These calculated values have been blurred a little, so none is exact.

The approximate DFT-r2SCAN 3D migration barrier for Mn migration by the vacancy mechanism in NiSi (Pnma, orthorhombic, on Ni's site, paired with a vacancy of Ni) is about 1.9 eV.
For reference, the approximate r²SCAN+rVV10 with HSE06 band edges barrier height for electrons going from InSe to Bi2Te3 for R-3m Bi2Te3(0001) on R3m InSe(0001) is -0.9 eV.
In approximate DFT-HSE06, the pairing energy (isolated defects minus complex) for As_{Si}′ + Hf_{Si}× ⇌ (As_{Si}–Hf_{Si})′ associated with the complex formed by As substituting for Si and Hf substituting for Si in alpha-quartz silicon(IV) oxide (P3221) (remark: As_Si–Hf_Si(-1) has rearranged away from the named sites; the host may rearrange around As_Si–Hf_Si(-1)) is 1.00 eV.
Estimated barrier height for electrons going from Si to Si0.15625Ge0.84375 for the Si/Ge0.84375Si0.15625 interface grown on Si0.75Ge0.25(110) (approximate HSE06+SOC): 0.16 eV.
The short answer is that the approximate r²SCAN+rVV10 with HSE06 band edges barrier height Φ_Bn for Fm-3m Cu(111) on Pnna BiTaO4(110) (remark: this method failed a lab check: a barrier's change between two metals on one substrate) is 0.99 eV.
Our approximate DFT-HSE06 estimate of the ΔE (interstitial in GaAs interior minus main interface site) for interstitial Cl at the AlAs/GaAs(001) interface (incorporated dose: 1.56x10^14 at/cm2) is 0.4 eV.
Based on approximate DFT-r2SCAN, the migration barrier along [0 0 1] for vacancy-assisted diffusion of substitutional W on Ge sites in rutile germanium(IV) oxide (q = -2) is estimated at 4.6 eV.
Evaluating the change in the band discontinuities ΔE_v and ΔE_c (Al0.25Ga0.75As minus GaAs) for interfacial In occupying Al or Ga lattice sites in the Al0.25Ga0.75As/GaAs(001) heterostructure (incorporated dose: 1.56x10^14 at/cm2) with approximate DFT-HSE06 gives about 0.0 eV.
In approximate DFT-r2SCAN, the barrier height for holes going from Si0.5Ge0.5 to Si associated with the Si0.5Ge0.5/Si(001) heterointerface (remark: the alloy is an ordered stand-in) is about 0.09 eV.
Approximate DFT-HSE06 predicts the pairing energy (isolated defects minus complex) for neutral defects for the complex formed by As substituting for N and Ca substituting for Ga in gallium mononitride (GaN) (remark: As_N–Ca_Ga can rearrange into a lower defect) to be 0.1 eV.
In this work, the trap level E_t − E_v (-2/-1) for Al on B's site next to B on N's site in h-BN (P63/mmc) at the approximate DFT-r2SCAN level is about 4.15 eV.
Evaluating the pairing energy (isolated defects minus complex) for neutral defects for the complex formed by interstitial H and interstitial H in boron nitride (BN) (F-43m) with approximate DFT-HSE06 gives about 3.10 eV.
If approximate r²SCAN+rVV10 is used for the RuO2(110)/1L-BiOBr junction, the resulting work per unit area to rigidly separate the interface is 0.8 J/m^2.
[approximate DFT-HSE06] The migration barrier along [0 0 1] for diffusion of interstitial S in rutile germanium(IV) oxide (q = 0) is 0.8 eV.
Property: pairing energy (isolated defects minus complex) for Ca_{Al}′ + Li_{Al}′ ⇌ (Ca_{Al}–Li_{Al})′′; system: the complex formed by Ca substituting for Al and Li substituting for Al in aluminium nitride (AlN); approximate DFT-HSE06 value: -0.2 eV.
Entry for the complex formed by S substituting for N and a missing N atom in zinc blende boron nitride (remark: S_N–v_N(0) can rearrange into a lower defect; S_N–v_N can rearrange into a lower defect; v_N can rearrange into a lower defect): approximate DFT-HSE06 pairing energy (isolated defects minus complex) for neutral defects = 3.2 eV.
When Mg on Al's site next to a vacancy of Al in wurtzite AlN (P63mc) (remark: Mg_Al–v_Al can rearrange into a lower defect; v_Al can rearrange into a lower defect) is treated with approximate DFT-r2SCAN, the pairing energy (isolated defects minus complex) for Mg_{Al}′ + v_{Al}× ⇌ (Mg_{Al}–v_{Al})′ is -0.30 eV.
